Machine-learning estimates, not calculations

According to ML-predicted r²SCAN+rVV10, a tetragonal YSi2(001)/hexagonal NbN(10-11) junction has a work of separation of 3.1 J/m².

According to ML-predicted r²SCAN+rVV10, a rhombohedral HgIn(11-20)/hexagonal Ti2InN(10-10) junction has a work of separation of 1.4 J/m².

According to ML-predicted r²SCAN+rVV10, a cubic PaAs(100)/cubic TiW(100) [bcc (100)] junction has a work of separation of 2.7 J/m².

According to ML-predicted r²SCAN+rVV10, LiGaO2(010) with an AgMg(110) overlayer (remark: this method failed a lab check: a work of adhesion's change between two substrates) has a work of separation of 1.4 J/m².

At the ML-predicted r²SCAN+rVV10 level, an orthorhombic AuSn4(010)/tetragonal V5Si3(110) junction shows a work of separation of 2.6 J/m².

According to ML-predicted r²SCAN+rVV10, Fd-3m NdMg2(111) on Fm-3m Pd(111) has a work of separation of 3.9 J/m².

According to ML-predicted r²SCAN+rVV10, Pnma Ru4Si3(001) on Im-3m Fe(110) has a work of separation of 4.2 J/m².

According to ML-predicted r²SCAN+rVV10, a tetragonal Mn2Au(110)/orthorhombic Zn2PN3(100) junction (remark: this method failed a lab check: work of separation) has a work of separation of 1.5 J/m².

At the ML-predicted r²SCAN+rVV10 level, a cubic Cu(111)/cubic ThTe(111) junction shows a work of separation of 2.4 J/m².

At the ML-predicted r²SCAN+rVV10 level, an orthorhombic MgB7(010)/cubic BaSnO3(110) junction shows a work of separation of 3.3 J/m².

At the ML-predicted r²SCAN+rVV10 level, a cubic RhSi(110)/hexagonal Sc5Ge3(10-10) junction shows a work of separation of 3.3 J/m².

At the ML-predicted r²SCAN+rVV10 level, P6/mmm NbAu2(11-20) on Fd-3m Ge(111) (remark: this method failed a lab check: work of separation) shows a work of separation of 2.5 J/m².

At the ML-predicted r²SCAN+rVV10 level, I41/amd Sn(101) on Fm-3m Rb2Te(111) (remark: this method failed a lab check: work of separation) shows a work of separation of 0.3 J/m².

At the ML-predicted r²SCAN+rVV10 level, Ce(001) on ThO2(111) (fluorite structure) (remark: this method failed a lab check: a work of adhesion's change between two substrates) shows a work of separation of 1.4 J/m².

According to ML-predicted r²SCAN+rVV10, a tetragonal MgH2(100)/trigonal BaMg2As2(10-11) junction has a work of separation of 0.5 J/m².

At the ML-predicted r²SCAN+rVV10 level, WO2(100) with a Tl(0001) overlayer (remark: this method has passed no lab check, and failed one on pairs that react) shows a work of separation of 0.8 J/m².

At the ML-predicted r²SCAN+rVV10 level, Ca(001) on NiSi(111) (MnP structure) (remark: this method has passed no lab check, and failed one on pairs that react) shows a work of separation of 2.4 J/m².

At the ML-predicted r²SCAN+rVV10 level, P63/mmc Er(10-11) on R-3m KYS2(0001) (remark: this method failed a lab check: work of separation) shows a work of separation of 0.6 J/m².

According to ML-predicted r²SCAN+rVV10, a monoclinic MoO2(010)/hexagonal La(0001) junction has a work of separation of 2.9 J/m².

At the ML-predicted r²SCAN+rVV10 level, a cubic LuS(100)/orthorhombic Bi2Al4O9(010) junction (remark: this method failed a lab check: work of separation) shows a work of separation of 1.4 J/m².

According to ML-predicted r²SCAN+rVV10, a hexagonal Ru7B3(10-10)/rhombohedral RhF3(10-14) junction (remark: this method failed a lab check: work of separation) has a work of separation of 3.4 J/m².

According to ML-predicted r²SCAN+rVV10, an orthorhombic Rb2S3(010)/cubic MgO(100) junction has a work of separation of 0.4 J/m².

According to ML-predicted r²SCAN+rVV10, a cubic Co(111)/cubic Xe(111) junction (remark: this method failed a lab check: work of separation) has a work of separation of 0.3 J/m².

At the ML-predicted r²SCAN+rVV10 level, Ir(111) on Ni2Si(210) (Co2Si structure) (remark: this method has passed no lab check, and failed one on pairs that react) shows a work of separation of 4.4 J/m².

According to ML-predicted r²SCAN+rVV10, OsB2(110) with a Ce(001) overlayer (remark: this method has passed no lab check, and failed one on pairs that react) has a work of separation of 3.9 J/m².

At the ML-predicted r²SCAN+rVV10 level, a cubic HfB12(110)/cubic InP(110) junction (remark: this method failed a lab check: work of separation) shows a work of separation of 2.2 J/m².

At the ML-predicted r²SCAN+rVV10 level, a cubic Ni(110)/cubic Ti3InN(100) junction shows a work of separation of 4.2 J/m².

At the ML-predicted r²SCAN+rVV10 level, a rhombohedral NaErS2(10-14)/tetragonal Zn3P2(100) junction shows a work of separation of 0.9 J/m².

According to ML-predicted r²SCAN+rVV10, V2C(111) with an Ag(111) overlayer (remark: this method has passed no lab check, and failed one on pairs that react) has a work of separation of 2.4 J/m².

According to ML-predicted r²SCAN+rVV10, a cubic FeNi3(100)/trigonal GeO2(10-11) junction (remark: this method failed a lab check: work of separation) has a work of separation of 2.2 J/m².

According to ML-predicted r²SCAN+rVV10, a tetragonal PbClF(001)/tetragonal BiOCl(001) junction has a work of separation of 0.4 J/m².

According to ML-predicted r²SCAN+rVV10, Pm-3m TmAu(110) on P63/mmc NiAs(10-10) has a work of separation of 2.6 J/m².